Please note that all values here are machine-learned estimates of the indicated method's results, not actual calculations or measurements. Some random noise has been added.

Within ML-estimated r²SCAN, the segregation energy (best interface site versus semiconductor bulk, negative values favour pile-up) for As on the Si sublattice placed at the TaB2-on-Si(001) interface (remark: an idealized interface) comes to -0.61 eV.
The entry for a layer of Co(0001) on a substrate of zircon-type ScPO4(100) with 6.6 atoms of Cl per square nanometre sandwiched between them (remark: this method failed a lab check: a work of adhesion's change between two substrates) records the ML-estimated r²SCAN+rVV10 work of separation (relaxed, with the impurity staying on whichever surface gives the lower energy) as 0.2 J/m^2.
The ML-estimated r²SCAN number for the relaxed film-substrate work of separation of Ni(001) on N-terminated TaN(11-21) (ε-TaN type) with a sheet density of 1.3e15 B atoms per cm² where the two meet (remark: not checked against measurements) is 2.7 J/m^2.
For reference, the ML-estimated r²SCAN interfacial segregation energy (energy at the preferred interface site, taking the semiconductor interior as zero) for an extra Ti atom between lattice sites at the buried interface of NiSi-covered Ge(110) (remark: an idealized interface) is about -2.6 eV.
Next is the Cu(001)/SiC(11-20) (4H type) interface after the addition of 8.4e14 atoms/cm² of C (remark: not checked against measurements), where ML-estimated r²SCAN puts the relaxed adhesion energy (work per area to split the interface, minimized over which surface keeps the impurity) at about 1.46 J/m^2.
